Estimated by a model fitted to DFT

ferroelectric orthorhombic HfO2, P_Hf-Te_O associate; ML-predicted hybrid DFT (HSE06); binding energy (positive if they attract) (between neutral defects) 1.52 eV